Learned estimates of DFT results for known or invented materials (not simulated directly)

Q: What does ML-DFT (r2SCAN) give for Na8TbPaMo8O32 in I-4?
A: The hole effective mass is 13.9 m0.

Task: estimate the ML-DFT (r2SCAN) result for hexagonal Li4ZnTeO6 in P63cm.
Answer: hole effective mass 4.7 m0

Q: What does ML-r2SCAN+rVV10 give for C5H13N3O3 in P-1?
A: The hole effective mass is 9.8 m0.

Task: estimate the ML-DFT (r2SCAN) result for trigonal Sr4Ru2TeO12 in P3.
Answer: hole effective mass 16.8 m0

Q: What does ML-DFT (r2SCAN) give for Pb3Be3(TeO6)(AsO4)2 in P321?
A: The hole effective mass is 2.92 m0.

Task: estimate the ML-DFT (r2SCAN) result for trigonal Pt2TeO6 in P31m.
Answer: hole effective mass 2.82 m0

Q: What does ML-r2SCAN+rVV10 give for Li3Mg5PbSb3 in R3m?
A: The hole effective mass is 0.40 m0.

Q: What does ML-DFT (r2SCAN) give for monoclinic Bi4WSi5O18 in Pm?
A: The hole effective mass is 9.2 m0.

Task: estimate the ML-DFT (r2SCAN) result for triclinic BaZnAs2O7 in P-1.
Answer: hole effective mass 6.6 m0

Task: estimate the ML-r2SCAN+rVV10 result for Rb2K2SeS in P4mm.
Answer: hole effective mass 3.3 m0

Task: estimate the ML-r2SCAN+rVV10 result for rhombohedral K3TaTeSe3 in R3m.
Answer: hole effective mass 1.41 m0

Task: estimate the ML-r2SCAN+U result for trigonal MnNbVO6 in P-31c.
Answer: hole effective mass 2.70 m0

Task: estimate the ML-r2SCAN+U result for Ra2GeO3 in Immm.
Answer: hole effective mass 0.77 m0

Q: What does ML-r2SCAN+U+rVV10 give for tetragonal Cd3Fe2O5Cl2 in I4/mmm?
A: The hole effective mass is 1.51 m0.

Task: estimate the ML-HSE06 with spin-orbit coupling where it matters, averaged at 300 K, over all directions result for monoclinic LaAlSe2 in Pm.
Answer: average hole effective mass (HSE06) 0.293 m0

Q: What does ML-r2SCAN+rVV10 give for monoclinic Mg3ZnGa8Se16 in P21?
A: The hole effective mass is 1.56 m0.

Task: estimate the ML-DFT (r2SCAN) result for hexagonal Rb2Sr(TeO3)2 in P63/mmc.
Answer: hole effective mass 3.9 m0

Task: estimate the ML-DFT (r2SCAN) result for orthorhombic K6VPS6O2 in Cmc21.
Answer: hole effective mass 8.3 m0

Task: estimate the ML-HSE06 + SOC result for trigonal GaGe2SbTe6 in P-31c.
Answer: hole effective mass 0.40 m0

Task: estimate the ML-r2SCAN+U result for ZnFeBiF7 in P-1.
Answer: hole effective mass 46 m0

Task: estimate the ML-r2SCAN+rVV10 result for orthorhombic Cs3K3AgBrO3 in Pnnm.
Answer: hole effective mass 7.2 m0

Task: estimate the ML-r2SCAN+U+rVV10 result for orthorhombic Rb2CrH2Cl2 in Cmce.
Answer: hole effective mass 7.6 m0

Q: What does ML-r2SCAN+U give for monoclinic CuB2O4 in P21/c?
A: The hole effective mass is 10.2 m0.

Q: What does ML-r2SCAN+rVV10 give for rhombohedral NaTl3Cl4 in R3m?
A: The hole effective mass is 0.92 m0.

Task: estimate the ML-r2SCAN+U result for triclinic Ba3CeWO8 in P1.
Answer: hole effective mass 5.0 m0

Task: estimate the ML-DFT (r2SCAN) result for K4Mo2O6S2·3H2O in C2/c.
Answer: hole effective mass 23.0 m0

Q: What does ML-r2SCAN+rVV10 give for Ba4SnGeSb2As2 in C2/c?
A: The hole effective mass is 0.98 m0.

Q: What does ML-HSE06 with spin-orbit coupling where it matters, averaged at 300 K, over all directions give for rhombohedral CdInAsS in R3m?
A: The average hole effective mass (HSE06) is 0.39 m0.

Q: What does ML-DFT (r2SCAN) give for orthorhombic KRb5B4F18 in Pnc2?
A: The hole effective mass is 46 m0.

Q: What does ML-r2SCAN+U give for tetragonal MoNa2LaO4 in I-42m?
A: The hole effective mass is 7.5 m0.

Task: estimate the ML-DFT (r2SCAN) result for tetragonal KRb3HfBiOF9 in I4mm.
Answer: hole effective mass 2.68 m0

Task: estimate the ML-DFT (r2SCAN) result for TlCaFrF6 in Imma.
Answer: hole effective mass 4.7 m0